Surrogate-model predictions

ML-estimated r2SCAN+rVV10 gives P212121 Ag2SiO3(010) on R-3c Al2O3(01-12) an interfacial work of separation of 1.2 J/m2.
ML-estimated r2SCAN+rVV10 gives Pm-3m ErMg(111) on I4/mmm Sr2TiO4(001) (remark: this method failed a lab check: work of separation) an interfacial work of separation of 1.8 J/m2.
ML-estimated r2SCAN+rVV10 predicts that Ti5Se4(110)/Pt2Ge(10-11) has an interfacial work of separation of 1.9 J/m2.
ML-estimated r2SCAN+rVV10 predicts that Ag(001) on NiSi2(110) (fluorite structure) (remark: this method has passed no lab check, and failed one on pairs that react) has an interfacial work of separation of 2 J/m2.
ML-estimated r2SCAN+rVV10 gives ScPd3(111)/NbAu2(10-10) an interfacial work of separation of 4.4 J/m2.
ML-estimated r2SCAN+rVV10 gives TiSb2(101)/LaZn5(0001) an interfacial work of separation of 2 J/m2.
ML-estimated r2SCAN+rVV10 predicts that Nb2GaC(0001)/Ag2BaGeS4(110) (remark: this method failed a lab check: work of separation) has an interfacial work of separation of 2.7 J/m2.
ML-estimated r2SCAN+rVV10 predicts that the Au(001)–Ti-terminated Ti5Si3(10−11) interface (remark: this method has passed no lab check, and failed one on pairs that react) has an interfacial work of separation of 3.7 J/m2.
ML-estimated r2SCAN+rVV10 gives HfSiS(001)/Cr2AlC(0001) an interfacial work of separation of 2.6 J/m2.
ML-estimated r2SCAN+rVV10 gives C2/c Cu6Sn5(110) on I41/amd YSi2(001) an interfacial work of separation of 2.1 J/m2.
ML-estimated r2SCAN+rVV10 predicts that Cmc21 Sr2Nb2O7(010) on Pnma LaInO3(100) has an interfacial work of separation of 1.3 J/m2.
ML-estimated r2SCAN+rVV10 predicts that Nb(110)/Sb2Te3(0001) (remark: this method failed a lab check: work of separation) has an interfacial work of separation of 2.4 J/m2.
ML-estimated r2SCAN+rVV10 gives P-3m1 Co2AlSi2(01-11) on P-3m1 TiSe2(0001) an interfacial work of separation of 0.8 J/m2.
ML-estimated r2SCAN+rVV10 predicts that Fm-3m NdS(100) on F-43m CdS(100) (remark: this method failed a lab check: work of separation) has an interfacial work of separation of 1.2 J/m2.
ML-estimated r2SCAN+rVV10 predicts that the Cd(0001)–NaTaO3(120) interface (remark: this method failed a lab check: a work of adhesion's change between two substrates) has an interfacial work of separation of 0.4 J/m2.
ML-estimated r2SCAN+rVV10 gives ScPtSb(110)/tetragonal ZrO2(100) an interfacial work of separation of 1.5 J/m2.